Estimates from a network trained on simulations for possibly hypothetical materials.

ML-r2SCAN+rVV10 gives YAg2NaBr6 in R3, No. 146 (T/K = 300) an isotopically pure lattice thermal conductivity of 0.37 W/(m K). ML-r2SCAN+rVV10 predicts that RbYBa2S5 in Cmc21, No. 36 (T/K = 300) has an isotopically pure lattice thermal conductivity of 1.37 W/(m K). ML-r²SCAN gives MoCdCa2O6 in R3, No. 146 (T/K = 300) an isotopically pure lattice thermal conductivity of 3.4 W/(m K). ML-r²SCAN predicts that WDy6O12 in R-3, No. 148 has a directionally averaged lattice thermal conductivity κl at 300 K for a monoisotopic composition (Peierls–Boltzmann equation, r2SCAN) of 4.3 W/(m K). ML-r2SCAN+U predicts that CoPtAlO4 in P4122 (at 300 K) has an isotopically pure lattice thermal conductivity of 26.1 W/(m K). ML-r²SCAN gives KSc3O5 in P21/m (at 300 K) an isotopically pure lattice thermal conductivity of 4.5 W/(m K). ML-r2SCAN+rVV10 predicts that PdK2Cl4 in P4/mmm, No. 123 (T/K = 300) has an isotopically pure lattice thermal conductivity of 1.07 W/(m K). ML-r²SCAN gives Ca2H3TaO6 in C2/m, No. 12 (T/K = 300) an isotopically pure lattice thermal conductivity of 3.8 W/(m K). ML-r2SCAN+rVV10 gives AlCdSbS in Pca21, No. 29 (temperature: 300) a directionally averaged lattice thermal conductivity κl at 300 K for a monoisotopic composition (Peierls–Boltzmann equation, r2SCAN) of 6.2 W/(m K). ML-r²SCAN predicts that Nb2Mg3O8 in R-3m, No. 166 (T/K = 300) has an isotopically pure lattice thermal conductivity of 9.5 W/(m K). ML-r²SCAN gives Ta2La2Ca16As3N21 in P21, No. 4 (T/K = 300) an isotopically pure lattice thermal conductivity of 2.07 W/(m K). ML-r²SCAN predicts that NiMoO4 in I41/a, No. 88 (T/K = 300) has an isotopically pure lattice thermal conductivity of 5.3 W/(m K). ML-r²SCAN gives Ga2MgTe4 in I422, No. 97 (temperature: 300) a directionally averaged lattice thermal conductivity κl at 300 K for a monoisotopic composition (Peierls–Boltzmann equation, r2SCAN) of 2.90 W/(m K). ML-r²SCAN predicts that GaAgK2As2 in Ibam, No. 72 (T/K = 300) has an isotopically pure lattice thermal conductivity of 1.04 W/(m K). ML-r²SCAN gives BeAg2SiS4 in I-4, No. 82 (temperature: 300) a directionally averaged lattice thermal conductivity κl at 300 K for a monoisotopic composition (Peierls–Boltzmann equation, r2SCAN) of 1.21 W/(m K). ML-r²SCAN predicts that ZrKS2F in P21/m, No. 11 (T/K = 300) has an isotopically pure lattice thermal conductivity of 2.04 W/(m K).